Estimates, from a fitted model

# ML-estimated band gap [eV]; ML-estimated mean atomic volume [Å^3]; ML-estimated Debye temperature [K]
Mn0.83Zn0.17WO4 (P2/c): 2.80 11.6 376
Ga1.8Dy0.2Se3: 2.27 25 231
orthorhombic Cs2BeBr4 (Pnma): 6.30 36 121
I0.75Ir0.25VSi: 0.64 20 259
Gd0.6Y0.4AlO3: 7.08 10.5 626
Ba0.45Na2Si2Hg2.55S8: 2.93 24 203
Ba0.5Ga2.25Ag0.25Te3.4Se0.6: 1.19 31 184
Na3As10.95Sn0.05: 1.47 26 196
cubic LiCaF3 (Pm-3m): 11.51 11.1 550
Ba2AlGaSe5: 2.65 29 209
Ta2W3O14: 3.62 16.6 297
MgPrCoO4: 2.02 11.3 511
Cs5Ga2Br3Cl8: 4.65 35 129
Ag4Hg0.97Be0.03Si2S7: 2.22 21 206
Al5In4S12Ge: 2.65 23 268
Cd0.64Mg0.36Se: 2.58 27 199
Be2TlP3O10: 6.00 13.1 428
K3SmAs1.4P0.6S8: 2.40 27 206
CrSbSO6: 2.83 13.1 376
Cs1.92Tl0.08TeCl6: 2.79 32 140
Na2CdSnSe3S: 2.13 28 177
Rb3Bi0.14As1.86Cl9: 2.82 29 175
KCaPO4: 7.66 13.6 479
CoS0.95Sb0.05O3: 3.62 12.3 403
Ca2Hf1.1Ti0.9O6: 3.70 12.0 549
Cs3Zr2AsSe11: 1.60 31 159
Ba6Sb7P3Se21: 1.64 30 170
Sr2SiTe2S2: 2.11 29 210
Ca2SmNbO6: 3.93 13.4 482
LaH2ClO2: 6.52 13.4 342
Cs2SnBr4.72Cl1.28: 3.31 35 116
Tb2Zr2O7: 4.71 13.2 521